ML-r²SCAN, quasi-harmonic to first order predicts that Ga2ZnFe (space group P4/mmm) has an αV/3 at room temperature (r2SCAN) of 17.9 ppm/K.
ML-DFT-r2SCAN predicts that PtK2C3 (space group P63mc) has a direction-averaged coefficient of linear thermal expansion (CLTE) at room temperature of 16.9 ppm/K.
ML-r²SCAN, quasi-harmonic to first order gives TaNbOs6WC3 (space group P-3m1) an αV/3 at room temperature (r2SCAN) of 5.5 ppm/K.
ML-r²SCAN, quasi-harmonic to first order gives Cr2CaO4 (space group P-3m1) an αV/3 at room temperature (r2SCAN) of 7.1 ppm/K.
ML-DFT-r2SCAN predicts that Ga4Zr3C6 (space group P3) has a direction-averaged coefficient of linear thermal expansion (CLTE) at room temperature of 6.9 ppm/K.
ML-r²SCAN+rVV10, quasi-harmonic to first order predicts that InHf2N (space group P63/mmc) has an αV/3 at room temperature (r2SCAN) of 7.8 ppm/K.
ML-DFT-r2SCAN gives VTi3C2 (space group Imma) a direction-averaged coefficient of linear thermal expansion (CLTE) at room temperature of 5.3 ppm/K.
ML-DFT-r2SCAN predicts that V6BC3 (space group P21/m) has a direction-averaged coefficient of linear thermal expansion (CLTE) at room temperature of 5.5 ppm/K.
ML-DFT-r2SCAN gives SnHgCu2S4 (space group I-42m) a direction-averaged coefficient of linear thermal expansion (CLTE) at room temperature of 9.8 ppm/K.
ML-r²SCAN, quasi-harmonic to first order gives Ni2CoAl19Y3 (space group Pmm2) an αV/3 at room temperature (r2SCAN) of 12.0 ppm/K.
ML-r²SCAN, quasi-harmonic to first order gives ThYAl4 (space group F-43m) an αV/3 at room temperature (r2SCAN) of 10.5 ppm/K.
ML-DFT-r2SCAN gives VSc7N8 (space group Fm-3m) a direction-averaged coefficient of linear thermal expansion (CLTE) at room temperature of 8.1 ppm/K.